Surrogate-model predictions

formula  functional  remark  W<sub>sep</sub> [J m⁻²]
Cmcm Pd3Te2(110) on I4/mmm Ca4As2O(101)  ML-estimated r²SCAN+rVV10  this method failed a lab check: work of separation  1.3
fcc Cu (100) grown on orthorhombic BaNb<sub>2</sub>O<sub>6</sub> (010)  ML-estimated r²SCAN+rVV10  this method failed a lab check: work of separation  0.8